| crystal | functional | remark | result |
|---|---|---|---|
| aluminum arsenide/Hg0.0625Zn0.9375S0.4375Se0.375Te0.1875 heterojunction on GaP(001) | ML-HSE06+SOC | this method failed a lab check | VBO (AlAs − Hg0.0625Zn0.9375S0.4375Se0.375Te0.1875) 0.25 eV |
| In0.25Ga0.75As0.375P0.625/aluminum phosphide heterojunction on ZnS(001) | ML-HSE06+SOC | this method failed a lab check | VBO (In0.25Ga0.75As0.375P0.625 − AlP) 1.02 eV |